Output of a DFT surrogate for real and hypothetical materials.

When a film of RuRh on a-ZrO2 is calculated with ML-r2SCAN (remark: a learned potential made the glass; this method failed a lab check), the effective work function is 4.61 eV.